1. C5H5BBrNO2 in P2_1/c, #14, pair of Br_N and N_Br antisite defects, charge: 0: ML-r2SCAN meta-GGA antisite pair formation energy (nearby sites) 3.61 eV
2. SnSb2F8 in C2/m, #12, pair of Sn_Sb and Sb_Sn antisite defects, charge: 0: ML-r2SCAN+rVV10 antisite pair formation energy (nearby sites) 0.76 eV
3. BeMn2F6 in I4_1/acd, #142, pair of F_Mn and Mn_F antisite defects, charge: 0: ML-r2SCAN+U antisite pair formation energy (nearby sites) 3.04 eV
4. P2S3 in P2_1/c, #14, pair of P_S and S_P antisite defects, charge: 0: ML-r2SCAN+rVV10 antisite pair formation energy (nearby sites) 2.53 eV
5. Cu3CdN in Pm-3m, #221, pair of Cu_Cd and Cd_Cu antisite defects, charge: 0: ML-r2SCAN meta-GGA antisite pair formation energy (nearby sites) 1.49 eV
6. Ni2AlO4 in Imma, #74, pair of O_Ni and Ni_O antisite defects, charge: 0: ML-r2SCAN+U antisite pair formation energy (nearby sites) 6.74 eV
7. Zr3C in Cmcm, C and Zr on each other's sites, charge: 0: ML-r2SCAN meta-GGA antisite pair formation energy (nearby sites) 8.28 eV
8. STe2Ga2 in I4/mmm, #139, pair of Ga_Te and Te_Ga antisite defects, charge: 0: ML-r2SCAN meta-GGA antisite pair formation energy (nearby sites) 3.13 eV
9. Be2CON2 in P6_3cm, #185, pair of N_C and C_N antisite defects, charge: 0: ML-r2SCAN meta-GGA antisite pair formation energy (nearby sites) 3.18 eV
10. SrCuInF7 in C2/c, #15, pair of Cu_In and In_Cu antisite defects, charge: 0: ML-r2SCAN meta-GGA antisite pair formation energy (nearby sites) 0.49 eV
11. CuMoAs2 in I-42d, #122, pair of As_Mo and Mo_As antisite defects, charge: 0: ML-r2SCAN+rVV10 antisite pair formation energy (nearby sites) 2.50 eV
12. MgFeGe in P-62m, #189, pair of Fe_Mg and Mg_Fe antisite defects, charge: 0: ML-r2SCAN meta-GGA antisite pair formation energy (nearby sites) 1.12 eV
13. Ba2NI in Fd-3m, #227, pair of I_N and N_I antisite defects, charge: 0: ML-r2SCAN meta-GGA antisite pair formation energy (nearby sites) 3.59 eV
14. AlMoO3 in P2_1/m, #11, pair of Al_Mo and Mo_Al antisite defects, charge: 0: ML-r2SCAN+U antisite pair formation energy (nearby sites) 2.03 eV
15. Sc4O3S3 in P2_1/m, #11, pair of S_O and O_S antisite defects, charge: 0: ML-r2SCAN+rVV10 antisite pair formation energy (nearby sites) 2.79 eV
16. SnGeSe2 in Pm, #6, pair of Ge_Sn and Sn_Ge antisite defects, charge: 0: ML-r2SCAN+rVV10 antisite pair formation energy (nearby sites) -0.03 eV